Values estimated by a neural network for possibly hypothetical materials (not simulated directly)

When a TiAl<sub>2</sub>/BP(001) Schottky junction is calculated with ML-r²SCAN, the interface energy is 1.39 J/m². We ran ML-r²SCAN on an ErPt<sub>2</sub>/ZnO(000-1) Schottky junction and found that its interface energy is -1.92 J/m². We ran ML-r²SCAN on a RuGa/GaAs(001) Schottky junction and found that its interface energy is 0.91 J/m². We ran ML-r²SCAN on PtIn2 on 3C-SiC(001) and found that its interface energy is 1.52 J/m². We ran ML-r²SCAN on a MgY/AlGaAs<sub>2</sub>(001) Schottky junction and found that its interface energy is -1.70 J/m². When a CoSi<sub>2</sub>/ZnSe(110) Schottky junction is calculated with ML-r²SCAN, the interface energy is 1.72 J/m². We ran ML-r²SCAN on a Ti<sub>3</sub>Ir/AlAs(110) Schottky junction and found that its interface energy is 0.42 J/m². We ran ML-r²SCAN on Sc5Si3 on c-BN(001) and found that its interface energy is 2.57 J/m². When a PdGa/6H-SiC(000-1) Schottky junction is calculated with ML-r²SCAN, the interface energy is 1.78 J/m². When CaSi on 3C-SiC(110) is calculated with ML-r²SCAN, the interface energy is 1.97 J/m². We ran ML-r²SCAN on a Zr<sub>2</sub>Ag/4H-SiC(0001) Schottky junction and found that its interface energy is 1.02 J/m². When MgEr on ZnO(0001) is calculated with ML-r²SCAN, the interface energy is -7.10 J/m².